Cs2NaGaF6 in #225; ML-HSE06; optical dielectric constant 2.19